Within ML-r2SCAN+rVV10 with HSE06 band edges, Fm-3m CaTe(100) on C2/c BiO2(111) is found to have a band offset VBM(CaTe) − VBM(BiO2) of 2.1 eV.
Within ML-r2SCAN+rVV10 with HSE06 band edges, the Si(100)/ThOTe(001) interface is found to have a band offset VBM(Si) − VBM(ThOTe) of 0.2 eV.
Within ML-r2SCAN+rVV10 with HSE06 band edges, the cubic CdSe(110)/Ba2In2O5(100) interface is found to have a band offset VBM(CdSe) − VBM(Ba2In2O5) of -0.2 eV.
Within ML-r2SCAN+rVV10 with HSE06 band edges, the PrSF(001)/K2PdCl6(111) interface (remark: 4f levels left out) is found to have a band offset VBM(PrSF) − VBM(K2PdCl6) of 1.0 eV.
Within ML-r2SCAN+rVV10 with HSE06 band edges, the Cu2WS4(001)/PoO2(110) interface is found to have a band offset VBM(Cu2WS4) − VBM(PoO2) of -0.5 eV.
the Ag2O3(010)/OsSb2(110) interface was studied in ML-r2SCAN+rVV10 with HSE06 band edges, where its band offset VBM(Ag2O3) − VBM(OsSb2) equals -0.9 eV.
Within ML-r2SCAN+rVV10 with HSE06 band edges, the Cu3VSe4(100)/MoO3(100) interface is found to have a band offset VBM(Cu3VSe4) − VBM(MoO3) of 2.6 eV.
the BaTiF6(10-10)/La2Zr2O7(110) interface was studied in ML-r2SCAN+rVV10 with HSE06 band edges, where its band offset VBM(BaTiF6) − VBM(La2Zr2O7) equals -3.4 eV.
Within ML-r2SCAN+rVV10 with HSE06 band edges, the KMgH3(110)/AlInN2(100) [wurtzite (11-20)] interface is found to have a band offset VBM(KMgH3) − VBM(AlInN2) of -0.9 eV.
the Lu2Ti2O7(100)/trigonal SiO2(10-11) interface, coincidence cell 3 was studied in ML-r2SCAN+rVV10 with HSE06 band edges, where its band offset VBM(Lu2Ti2O7) − VBM(SiO2) equals 1.2 eV.
Within ML-r2SCAN+rVV10 with HSE06 band edges, the SiS2(010)/CdP2(100) interface is found to have a band offset VBM(SiS2) − VBM(CdP2) of -2.3 eV.
Within ML-r2SCAN+rVV10 with HSE06 band edges, Fm-3m SrO(100) on P3121 AlAsO4(0001) is found to have a band offset VBM(SrO) − VBM(AlAsO4) of 2.1 eV.
Within ML-r2SCAN+rVV10 with HSE06 band edges, P4mm BaTiO3(110) on P3121 GaPO4(10-12) is found to have a band offset VBM(BaTiO3) − VBM(GaPO4) of 1.7 eV.
Within ML-r2SCAN+rVV10 with HSE06 band edges, Fm-3m LiI(110) on P-3m1 Ge2As2Te5(0001) is found to have a band offset VBM(LiI) − VBM(Ge2As2Te5) of -1.4 eV.
the Cs2O(0001)/InGaP2(112) [zincblende (110)] interface was studied in ML-r2SCAN+rVV10 with HSE06 band edges, where its band offset VBM(Cs2O) − VBM(InGaP2) equals 1.1 eV.
the Ba3In2O6(001)/Ge(100) interface, coincidence cell 2 was studied in ML-r2SCAN+rVV10 with HSE06 band edges, where its band offset VBM(Ba3In2O6) − VBM(Ge) equals -2.4 eV.
the Ga3PO7(11-20)/ε-GaSe(0001) interface was studied in ML-r2SCAN+rVV10 with HSE06 band edges, where its band offset VBM(Ga3PO7) − VBM(GaSe) equals -2.6 eV.
the KBr(100)/Cu3TaSe4(100) interface was studied in ML-r2SCAN+rVV10 with HSE06 band edges, where its band offset VBM(KBr) − VBM(Cu3TaSe4) equals -1.7 eV.
the monoclinic ZrO2(110)/trigonal GeO2(10-11) interface was studied in ML-r2SCAN+rVV10 with HSE06 band edges, where its band offset VBM(ZrO2) − VBM(GeO2) equals 1.1 eV.
the Na2Te(111)/Ta3N5(110) interface was studied in ML-r2SCAN+rVV10 with HSE06 band edges, where its band offset VBM(Na2Te) − VBM(Ta3N5) equals 0.5 eV.
Within ML-r2SCAN+rVV10 with HSE06 band edges, the RbNdS2(10-14)/rhombohedral Al2O3(0001) interface (remark: 4f levels left out) is found to have a band offset VBM(RbNdS2) − VBM(Al2O3) of 2.0 eV.
P63/mmc WS2(0001) on Fm-3m ZrO2(111), fit 2 was studied in ML-r2SCAN+rVV10 with HSE06 band edges, where its band offset VBM(WS2) − VBM(ZrO2) equals 2.5 eV.
Within ML-r2SCAN+rVV10 with HSE06 band edges, the ScTaO4(11-1)/Rb2TeCl6(110) interface is found to have a band offset VBM(ScTaO4) − VBM(Rb2TeCl6) of -0.8 eV.
Within ML-r2SCAN+rVV10 with HSE06 band edges, the CaZrO3(010)/BaHBr(001) interface is found to have a band offset VBM(CaZrO3) − VBM(BaHBr) of -0.9 eV.
Within ML-r2SCAN+rVV10 with HSE06 band edges, the ThO2(111)/InP(111)A interface, coincidence cell 3 is found to have a band offset VBM(ThO2) − VBM(InP) of -2.9 eV.
Within ML-r2SCAN+rVV10 with HSE06 band edges, Fm-3m CsF(100) on R-3 SbI3(0001) is found to have a band offset VBM(CsF) − VBM(SbI3) of -0.9 eV.
the cubic CdS(110)/MgTe(10-10) interface was studied in ML-r2SCAN+rVV10 with HSE06 band edges, where its band offset VBM(CdS) − VBM(MgTe) equals -0.6 eV.
Within ML-r2SCAN+rVV10 with HSE06 band edges, the Cu2ZnSiS4(010)/Zn2V2O7(110) interface is found to have a band offset VBM(Cu2ZnSiS4) − VBM(Zn2V2O7) of 2.4 eV.
the hexagonal CdS(10-10)/SrZn2As2(0001) interface was studied in ML-r2SCAN+rVV10 with HSE06 band edges, where its band offset VBM(CdS) − VBM(SrZn2As2) equals -1.4 eV.
the In4Te3(010)/tetragonal BaTiO3(100) interface was studied in ML-r2SCAN+rVV10 with HSE06 band edges, where its band offset VBM(In4Te3) − VBM(BaTiO3) equals 3.2 eV.
Within ML-r2SCAN+rVV10 with HSE06 band edges, C2/c ZnSiO3(110) on R-3c GaF3(10-14) is found to have a band offset VBM(ZnSiO3) − VBM(GaF3) of 2.8 eV.
Within ML-r2SCAN+rVV10 with HSE06 band edges, the BaZrO3(100)/Lu2Ti2O7(100) interface, coincidence cell 3 is found to have a band offset VBM(BaZrO3) − VBM(Lu2Ti2O7) of 0.3 eV.